The ML-estimated hardness of RbRh$_2$In$_9$ is close to 2.0 GPa.

The ML-estimated band gap of LiMn2BCl2O3 (R32) is close to 4.99 electron volts.

The ML-estimated Debye temperature of KGeSN is close to 310 K.

The ML-estimated highest phonon frequency of Eu$_{0.95}$Y$_{0.05}$F$_3$ is close to 501 cm⁻¹.

The ML-estimated cell parameter a of Pt2Au (I4/mmm) is close to 2.669 Å.

The ML-estimated band gap of CsMgI$_{2.7}$Zn$_{0.3}$ is close to 4.95 electron volts.

The ML-estimated elastic constant C11 of spinel ZnSc$_2$O$_4$ is close to 250 GPa.

The ML-estimated band gap of Ag$_{0.75}$Li$_{0.25}$SbTe$_2$ is close to 1.37 electron volts.